1. hexagonal ScMn2ZrC2 (space group P6_3/mmc): ML-r2SCAN plasma frequency 2.41 eV
2. rhombohedral Sr6NiCo (space group R-3): ML-r2SCAN plasma frequency 1.86 eV
3. hexagonal Sc2SbTe (space group P6_3/mmc): an ML model of the bands' velocities (r2SCAN, with PBEsol's spin-orbit correction) plasma energy in r2SCAN 3.12 eV
4. tetragonal Mg3In3As4Au3 (space group P4mm): ML-r2SCAN plasma frequency 3.34 eV
5. Ti3Al4Ag3Pd6Ru8 (space group I4/mmm): ML-r2SCAN plasma frequency 3.35 eV
6. tetragonal Mg5Al4Au (space group P4/mmm): ML-r2SCAN plasma frequency 8.37 eV
7. Zr2CuTe4MoPd5 (space group P63/mmc): ML-r2SCAN plasma frequency 2.08 eV
8. tetragonal SrCuO3 (space group P4_2/mnm): ML-r2SCAN plasma frequency 3.33 eV
9. CaLaAu2 (space group Fm-3m): ML-r2SCAN plasma frequency 5.34 eV
10. GaScPd4In2 (space group I4mm): ML-r2SCAN plasma frequency 5.57 eV
11. BaPd4Ir8 (space group I4/mmm): ML-r2SCAN plasma frequency 3.84 eV
12. orthorhombic Ti6IrGa5 (space group Immm): ML-r2SCAN plasma frequency 2.50 eV
13. hexagonal Ga4Au9Al13 (space group P-6m2): ML-r2SCAN plasma frequency 5.08 eV
14. Ca5Si4 (space group C2/m): ML-r2SCAN plasma frequency 1.71 eV
15. monoclinic Cd2ZrLuN (space group Cm): ML-r2SCAN plasma frequency 3.73 eV
16. trigonal Rh4Pd2Be5 (space group P321): ML-r2SCAN plasma frequency 4.72 eV
17. Ag6ZnAl (space group P4/mmm): ML-r2SCAN plasma frequency 8.01 eV
18. tetragonal Ca2Ni3PtGe4 (space group P-4m2): ML-r2SCAN plasma frequency 4.79 eV
19. tetragonal Hf3Ir (space group I-42m): ML-r2SCAN+rVV10, from the Fermi surface mean plasma frequency 1.81 eV
20. hexagonal Ca2Au6Si3 (space group P-62m): ML-r2SCAN plasma frequency 4.16 eV
21. Zr3Ni2MnZn3 (space group P-62m): ML-r2SCAN plasma frequency 2.52 eV
22. orthorhombic CsTa8Ru4S2 (space group Cmcm): ML-r2SCAN+rVV10 plasma frequency 2.57 eV
23. monoclinic Ti6VAl5 (space group P2/m): ML-r2SCAN plasma frequency 1.71 eV
24. rhombohedral Zr3SnRh8 (space group R3m): ML-r2SCAN plasma frequency 2.95 eV